Properties predicted by machine learning for possibly hypothetical materials

With ML-r²SCAN, we obtain for rubidium barium chromium oxide (Rb2BaCr2O8) [R-3m] (remark: without LO-TO splitting) a maximum zone-center phonon frequency (no LO-TO splitting) of 955 cm⁻¹.
With ML-HSE06 with spin–orbit coupling, we obtain for In0.375Ga0.625As/In0.5625Al0.4375As0.3125P0.6875 on Ge(110) (remark: this method failed a lab check) a conduction band offset (In0.5625Al0.4375As0.3125P0.6875 relative to In0.375Ga0.625As) of 0.41 eV.
Calculations on intermetallic MgAu4Ca2 [Ima2] with ML-r²SCAN yield an estimated band gap of 0.00 eV.
With ML-r²SCAN+rVV10, we obtain for amorphous Si55Ge27B18 oxide (remark: a learned potential made the glass) an E of 50.8 GPa.
Calculations on Sr3Se2S(01-12) [P-3m1] (from the bulk band edges) with ML-HSE06 yield an IP of 5.01 eV.
Calculations on calcium gallium germanide (Ca4Ga3Ge) [Pmm2] with ML-r²SCAN yield a bare plasma frequency ωpl of 2.84 eV.
With ML-r²SCAN, we obtain for the (001) surface of Lu3RhO7 [C2221] an IP of 5.03 eV.
Calculations on Sn2GeBr6 [P-3m1] with ML-r²SCAN+rVV10 yield a heat of formation of -0.69 eV/atom.
With ML-HSE06 with spin–orbit coupling, we obtain for the junction between InGaP (In fraction 0.5) and AlGaAs (Al fraction 0.1875), coherently strained to (001)-oriented GaAs (remark: this method failed a lab check) a conduction band offset (Al0.1875Ga0.8125As relative to In0.5Ga0.5P) of -0.04 eV.
Calculations on a Ba(110)/thortveitite-type Sc2Si2O7(110) stack with ML-r²SCAN+rVV10 (remark: this method failed a lab check) yield an interfacial work of separation of 0.90 J/m^2.
Calculations on sodium yttrium cerium fluoride (Na2YCeF8) [I-4] with ML-r²SCAN yield an estimated band gap of 1.29 eV.
With ML-r²SCAN with HSE06's shift, we obtain for glassy Zr0.51Si0.37Al0.12O1.94 (remark: a learned potential made the glass; this method failed a lab check) an estimated Eg (Tauc) of 5.48 eV.
With ML-HSE06 on a learned potential's paths, we obtain for K_i migration in K2GeCl4 [P4/mmm] (ion charge: 1, path: the easiest) an Em of 0.18 eV.
Calculations on the (Ge_Sb + Sb_Ge) defect complex in AlGeSbO6 [P4_2nm] (charge: 0) with ML-r²SCAN yield a total energy change on exchanging the positions of two nearby atoms of 0.63 eV.
With ML-r²SCAN, we obtain for RbIO4 (rubidium periodate) [Pnma] a hole mass of 13.0 m₀.
Calculations on Ta3Sn on Ge(111) with ML-r²SCAN with HSE06 band edges (remark: this method failed a lab check) yield an electron barrier height of 0.56 eV.